Machine-learning estimates, not calculations

[ML-estimated HSE06] wurtzite GaN, Mo-on-Ga substitution in the first coordination shell of a single Ge atom replacing Ga: binding energy when E_F lies at the conduction band's bottom = 0.06 eV